Rough figures, taken from calculations and perturbed at random

| crystal | case | functional | remark | migration barrier (in all three dimensions) [eV] |
|---|---|---|---|---|
| SiC | interstitial As carrying total charge +1, 3C, unpaired electrons: 2 | approximate HSE06 | If the spin changes on the way, to 0 unpaired electrons, the barrier in r2SCAN could be as low as 3.18 eV; If the spin changes on the way, to 0 unpaired electrons, the barrier in HSE06 could be as low as 3.10 eV | 3.48 |